Rough figures, taken from calculations and perturbed at random

formula  system  theory  remark  ε(-3/-4) referenced to the valence band edge [eV]
monoclinic HfO2  Si on Hf's site next to a vacancy of Hf  approximate HSE06  Si_Hf–v_Hf(-4) may not be converged; Si_Hf–v_Hf can rearrange into a lower defect  1.93